Within ML-r2SCAN+rVV10 with HSE06 band edges, Pm-3m HfIr3(110) on Pmn21 Cu2ZnSiS4(010) (remark: this method failed a lab check) is found to have an electron Schottky barrier of 1.55 eV.

Within ML-r2SCAN+rVV10 with HSE06 band edges, Fm-3m Au(111) on R-3m Sr3P2O8(0001) (remark: this method failed a lab check) is found to have an electron Schottky barrier of 5.58 eV.

Within ML-r2SCAN+rVV10 with HSE06 band edges, an orthorhombic Ag$_3$Sn(100)/monoclinic As$_2$Te$_3$(100) stack (remark: this method failed a lab check) is found to have an electron Schottky barrier of 0.10 eV.

an orthorhombic AuSn$_4$(010)/cubic PbS(110) stack was studied in ML-r2SCAN+rVV10 with HSE06 band edges (remark: this method failed a lab check), where its electron Schottky barrier equals -0.15 eV.

a cubic CoSi(100)/SiO$_2$(001) [I$\bar{4}$2d] stack was studied in ML-r2SCAN+rVV10 with HSE06 band edges (remark: this method failed a lab check), where its electron Schottky barrier equals 3.63 eV.

Within ML-r2SCAN+rVV10 with HSE06 band edges, a cubic LaPt$_2$(100)/defect chalcopyrite ZnAl$_2$Se$_4$(001) stack (remark: this method failed a lab check) is found to have an electron Schottky barrier of 1.09 eV.

a cubic HfB$_{12}$(100)/orthorhombic Bi$_2$S$_3$(100) stack was studied in ML-r2SCAN+rVV10 with HSE06 band edges (remark: this method failed a lab check), where its electron Schottky barrier equals -0.11 eV.

Cmcm ZrSi2(001) on P-3m1 BaMg2As2(10-11) was studied in ML-r2SCAN+rVV10 with HSE06 band edges (remark: this method failed a lab check), where its electron Schottky barrier equals 0.79 eV.

Within ML-r2SCAN+rVV10 with HSE06 band edges, a rhombohedral Ti$_2$O$_3$(01$\bar{1}$2)/c-BN(110) stack (remark: this method failed a lab check) is found to have an electron Schottky barrier of 2.80 eV.

a pyrite-type PdAs$_2$(110)/monoclinic LaTaO$_4$(100) stack was studied in ML-r2SCAN+rVV10 with HSE06 band edges (remark: this method failed a lab check), where its electron Schottky barrier equals 1.41 eV.

Within ML-r2SCAN+rVV10 with HSE06 band edges, a cubic AuZn(110)/monoclinic SrSiO$_3$(11$\bar{1}$) stack (remark: this method failed a lab check) is found to have an electron Schottky barrier of 2.29 eV.

a L12 VRh$_3$(100)/hexagonal AlN(11$\bar{2}$0) stack, fit 3 was studied in ML-r2SCAN+rVV10 with HSE06 band edges (remark: this method failed a lab check), where its electron Schottky barrier equals 2.85 eV.

I4/mmm In(001) on Pnma CaH2(100) was studied in ML-r2SCAN+rVV10 with HSE06 band edges (remark: this method failed a lab check), where its electron Schottky barrier equals 1.62 eV.

a cubic ScPd$_3$(111)/monoclinic AlNbO$_4$(110) stack was studied in ML-r2SCAN+rVV10 with HSE06 band edges (remark: this method failed a lab check), where its electron Schottky barrier equals 1.04 eV.

Within ML-r2SCAN+rVV10 with HSE06 band edges, a C15 YPt$_2$(100)/orthorhombic AlInN$_2$(100) [wurtzite (11-20)] stack (remark: this method failed a lab check) is found to have an electron Schottky barrier of 0.84 eV.

Within ML-r2SCAN+rVV10 with HSE06 band edges, a fcc Ag(100)/hexagonal InN(10$\bar{1}$0) stack (remark: this method failed a lab check) is found to have an electron Schottky barrier of -0.50 eV.

a fcc Al(111)/rhombohedral KDyS$_2$(10$\bar{1}$4) stack was studied in ML-r2SCAN+rVV10 with HSE06 band edges (remark: this method failed a lab check; 4f levels left out), where its electron Schottky barrier equals 0.81 eV.

Within ML-r2SCAN+rVV10 with HSE06 band edges, a rhombohedral Ti$_2$O$_3$(01$\bar{1}$2)/rhombohedral GaF$_3$(10$\bar{1}$4) stack (remark: this method failed a lab check) is found to have an electron Schottky barrier of 1.13 eV.

P42/mnm TaO2(100) on P63mc AlN(10-10), fit 2 was studied in ML-r2SCAN+rVV10 with HSE06 band edges (remark: this method failed a lab check), where its electron Schottky barrier equals 2.60 eV.

Pa-3 CuS2(100) on P42/mnm MgF2(110) was studied in ML-r2SCAN+rVV10 with HSE06 band edges (remark: this method failed a lab check), where its electron Schottky barrier equals 3.84 eV.

Within ML-r2SCAN+rVV10 with HSE06 band edges, a fcc Au(111)/trigonal ZrS$_2$(0001) stack (remark: this method failed a lab check) is found to have an electron Schottky barrier of 0.26 eV.

Within ML-r2SCAN+rVV10 with HSE06 band edges, a cubic Co$_2$MnSi(110)/monoclinic ZrO$_2$(11$\bar{1}$) stack (remark: this method failed a lab check) is found to have an electron Schottky barrier of 1.61 eV.

a L12 VRh$_3$(100)/tetragonal InGaAs$_2$(100) [zincblende (110)] stack was studied in ML-r2SCAN+rVV10 with HSE06 band edges (remark: this method failed a lab check), where its electron Schottky barrier equals -0.06 eV.

Within ML-r2SCAN+rVV10 with HSE06 band edges, a fluorite-type NiSi$_2$(110)/cubic C(100) stack (remark: this method failed a lab check) is found to have an electron Schottky barrier of 4.48 eV.

a tetragonal TiAl$_3$(001)/cubic Gd$_2$O$_3$(110) stack was studied in ML-r2SCAN+rVV10 with HSE06 band edges (remark: this method failed a lab check; 4f levels left out), where its electron Schottky barrier equals 1.23 eV.

P63/mmc Zn(0001) on Pna21 MgGeN2(100) was studied in ML-r2SCAN+rVV10 with HSE06 band edges (remark: this method failed a lab check), where its electron Schottky barrier equals 1.92 eV.

R-3m Sb(0001) on P42/mnm ZnF2(100), fit 2 was studied in ML-r2SCAN+rVV10 with HSE06 band edges (remark: this method failed a lab check), where its electron Schottky barrier equals 0.61 eV.

Within ML-r2SCAN+rVV10 with HSE06 band edges, Fm-3m Ag(110) on C2/m Gd3BiO3(100) (remark: this method failed a lab check; 4f levels left out) is found to have an electron Schottky barrier of 0.94 eV.

Within ML-r2SCAN+rVV10 with HSE06 band edges, a rhombohedral HgIn(10$\bar{1}$4)/tetragonal TeO$_2$(100) stack (remark: this method failed a lab check) is found to have an electron Schottky barrier of 1.50 eV.

a cubic LaPt$_2$(100)/anti-Ruddlesden-Popper Ca$_4$P$_2$O(001) stack was studied in ML-r2SCAN+rVV10 with HSE06 band edges (remark: this method failed a lab check), where its electron Schottky barrier equals 0.52 eV.

Within ML-r2SCAN+rVV10 with HSE06 band edges, P63/mmc Re(0001) on F-43m InAs(111)A (remark: this method failed a lab check) is found to have an electron Schottky barrier of -0.14 eV.

an orthorhombic W$_2$C(010)/orthorhombic Mg$_2$SiO$_4$(101) stack was studied in ML-r2SCAN+rVV10 with HSE06 band edges (remark: this method failed a lab check), where its electron Schottky barrier equals 2.47 eV.